# Output of a DFT surrogate for known or invented materials

crystal  theory  remark  n-type Schottky barrier [eV]
Bi2Al4O9 (010) contacted by Ni3B (001)  ML-r2SCAN+rVV10 with HSE06 band edges  this method failed a lab check  1.3
BiFeO3 (11-20) contacted by Cr (110)  ML-r2SCAN+rVV10 with HSE06 band edges  this method failed a lab check  1.0
SrCN2 (11-20) contacted by Cu3Al (100)  ML-r2SCAN+rVV10 with HSE06 band edges  this method failed a lab check  2.0
SiGe (110) contacted by CoGa3 (100)  ML-r2SCAN+rVV10 with HSE06 band edges  this method failed a lab check  0.8